Machine-learning estimates, not calculations

{"compound": "molybdenite (molybdenum(IV) sulfide)", "space_group": "P63/mmc", "system": "Mo-site Be next to S-site F", "method": "estimated hybrid DFT (HSE06)", "remark": "shallow levels aren't counted", "transition level above valence band (-1/-2) [eV]": 0.74}
{"compound": "zinc monoxide (ZnO)", "system": "O-site As next to Zn-site La", "method": "ML-estimated hybrid DFT (HSE06)", "remark": "shallow levels aren't counted", "transition level above valence band (+1/0) [eV]": 1.16}
{"compound": "aluminium arsenide (AlAs)", "system": "Al-site Si next to the Cl interstitial", "method": "ML-predicted hybrid DFT (HSE06)", "remark": "shallow levels aren't counted", "transition level above valence band (+2/0) [eV]": 0.8}
{"compound": "HfO2", "space_group": "Pca21", "system": "Nb on Hf's site next to interstitial O", "method": "ML-predicted hybrid DFT (HSE06)", "remark": "shallow levels aren't counted", "transition level above valence band (-3/-4) [eV]": 5.77}
{"compound": "wurtzite GaN", "space_group": "P63mc", "system": "F on N's site next to interstitial N", "method": "ML-predicted hybrid DFT (HSE06)", "remark": "shallow levels aren't counted", "transition level above valence band (+2/+1) [eV]": 0.32}
{"compound": "α-quartz silicon(IV) oxide", "space_group": "P3221", "system": "Si-site B next to Si-site Nb", "method": "estimated hybrid DFT (HSE06)", "remark": "shallow levels aren't counted", "transition level above valence band (0/-1) [eV]": 5.61}
{"compound": "β-Ga2O3", "space_group": "C2/m", "system": "Y on Ga's site next to interstitial Cu", "method": "ML-predicted hybrid DFT (HSE06)", "remark": "shallow levels aren't counted", "transition level above valence band (+2/+1) [eV]": 1.84}
{"compound": "theta-aluminium oxide", "space_group": "C2/m", "system": "Al-site Ta next to the Cr interstitial", "method": "estimated hybrid DFT (HSE06)", "remark": "shallow levels aren't counted", "transition level above valence band (+2/+1) [eV]": 3.93}
{"compound": "C", "space_group": "Fd-3m", "system": "B on C's site next to interstitial Cl", "method": "ML-hybrid DFT (HSE06)", "remark": "shallow levels aren't counted", "transition level above valence band (+1/0) [eV]": 0.03}
{"compound": "beta-Si3N4", "space_group": "P63/m", "system": "Be on Si's site next to La on Si's site", "method": "estimated hybrid DFT (HSE06)", "remark": "shallow levels aren't counted", "transition level above valence band (-1/-2) [eV]": 2.06}
{"compound": "cubic yttrium(III) oxide", "space_group": "Ia-3", "system": "Y-site W next to the C interstitial", "method": "ML-hybrid DFT (HSE06)", "remark": "shallow levels aren't counted", "transition level above valence band (+2/+1) [eV]": 2.71}
{"compound": "monoclinic zirconium oxide", "space_group": "P21/c", "system": "Zr-site Cd next to the H interstitial", "method": "ML-predicted hybrid DFT (HSE06)", "remark": "shallow levels aren't counted", "transition level above valence band (0/-1) [eV]": 0.96}
{"compound": "elemental silicon (Si)", "system": "Mn interstitial next to the vanadium interstitial", "method": "ML-hybrid DFT (HSE06)", "remark": "shallow levels aren't counted", "transition level above valence band (+1/0) [eV]": 0.79}
{"compound": "4H-SiC", "space_group": "P63mc", "system": "Al on Si's site next to interstitial Co", "method": "estimated hybrid DFT (HSE06)", "remark": "shallow levels aren't counted", "transition level above valence band (+1/0) [eV]": 1.2}
{"compound": "α-calcium difluoride", "system": "Ca-site Be next to a F interstitial", "method": "surrogate hybrid DFT (HSE06)", "remark": "shallow levels aren't counted", "transition level above valence band (+1/0) [eV]": 1.61}
{"compound": "2H-tungsten(IV) sulfide", "space_group": "P63/mmc", "system": "W-site Cu next to S-site N", "method": "ML-hybrid DFT (HSE06)", "remark": "shallow levels aren't counted", "transition level above valence band (-1/-2) [eV]": 0.73}
{"compound": "rhombohedral lanthanum aluminum oxide", "system": "vacant Al site next to a vacant Al site", "method": "ML-predicted hybrid DFT (HSE06)", "remark": "shallow levels aren't counted", "transition level above valence band (-3/-4) [eV]": 1.58}
{"compound": "hafnium zirconate (HfZrO4)", "space_group": "Pc", "system": "Zr-site P next to the Na interstitial, ordered arrangement of the alloy atoms", "method": "estimated hybrid DFT (HSE06)", "remark": "shallow levels aren't counted", "transition level above valence band (+2/0) [eV]": 4.16}
{"compound": "zinc-blende ZnS", "system": "Zn-site B next to a Zn interstitial", "method": "ML-hybrid DFT (HSE06)", "remark": "shallow levels aren't counted", "transition level above valence band (+1/-1) [eV]": 3.08}
{"compound": "sinoite (disilicon dinitride oxide)", "system": "N-site C next to the Cr interstitial", "method": "surrogate hybrid DFT (HSE06)", "remark": "shallow levels aren't counted", "transition level above valence band (0/-1) [eV]": 4.91}
{"compound": "α-quartz germanium oxide", "system": "Ge-site Zn next to a Ge interstitial", "method": "ML-estimated hybrid DFT (HSE06)", "remark": "shallow levels aren't counted", "transition level above valence band (0/-2) [eV]": 5.47}
{"compound": "tetragonal strontium titanium oxide", "space_group": "I4/mcm", "system": "Ti-site Al next to O-site S", "method": "ML-estimated hybrid DFT (HSE06)", "remark": "shallow levels aren't counted", "transition level above valence band (+6/+5) [eV]": 0.36}
{"compound": "boron nitride (BN)", "space_group": "F-43m", "system": "N-site Cl next to B-site La", "method": "ML-estimated hybrid DFT (HSE06)", "remark": "shallow levels aren't counted", "transition level above valence band (+2/+1) [eV]": 4.67}
{"compound": "aluminium nitride (AlN)", "system": "Al-site Ni next to Al-site Ti", "method": "estimated hybrid DFT (HSE06)", "remark": "shallow levels aren't counted", "transition level above valence band (0/-1) [eV]": 3.96}
{"compound": "2H-WSe2", "space_group": "P63/mmc", "system": "Al on W's site next to a vacancy of W", "method": "estimated hybrid DFT (HSE06)", "remark": "shallow levels aren't counted", "transition level above valence band (-2/-3) [eV]": 0.9}
{"compound": "anatase titanium(IV) oxide", "system": "Ti-site B next to Ti-site Y", "method": "ML-predicted hybrid DFT (HSE06)", "remark": "shallow levels aren't counted", "transition level above valence band (-1/-2) [eV]": 1.45}
{"compound": "alpha-tin(II) oxide", "space_group": "P4/nmm", "system": "Sn-site Al next to Sn-site Ta", "method": "ML-estimated hybrid DFT (HSE06)", "remark": "shallow levels aren't counted", "transition level above valence band (+2/+1) [eV]": 0.05}
{"compound": "zircon (ZrSiO4)", "system": "Si-site Ge next to a vacant Zr site", "method": "estimated hybrid DFT (HSE06)", "remark": "shallow levels aren't counted", "transition level above valence band (+1/0) [eV]": 1.17}
{"compound": "gallium monoarsenide (GaAs)", "system": "Ga-site Hf next to the vanadium interstitial", "method": "surrogate hybrid DFT (HSE06)", "remark": "shallow levels aren't counted", "transition level above valence band (+3/+2) [eV]": 0.08}
{"compound": "cubic Sc2O3", "space_group": "Ia-3", "system": "Zn on Sc's site next to Zr on Sc's site", "method": "estimated hybrid DFT (HSE06)", "remark": "shallow levels aren't counted", "transition level above valence band (0/-2) [eV]": 5.26}